Q: What does an ML model of a dielectric-dependent hybrid+SOC give for the NaTaO<sub>3</sub>/Ba<sub>0.5</sub>Sr<sub>0.5</sub>Zr<sub>0.25</sub>Sn<sub>0.75</sub>O<sub>3</sub> heterojunction grown on KTa<sub>0.25</sub>Nb<sub>0.75</sub>O<sub>3</sub>(001) (remark: this method failed a lab check)?
A: The band offset CBM(Ba<sub>0.5</sub>Sr<sub>0.5</sub>Zr<sub>0.25</sub>Sn<sub>0.75</sub>O<sub>3</sub>) − CBM(NaTaO<sub>3</sub>) is 0.87 eV.

Q: What does an ML model of a dielectric-dependent hybrid+SOC give for AgNbO3/PbSnO3 on NdScO3(001) (remark: this method failed a lab check)?
A: The band offset CBM(PbSnO<sub>3</sub>) − CBM(AgNbO<sub>3</sub>) is 0.63 eV.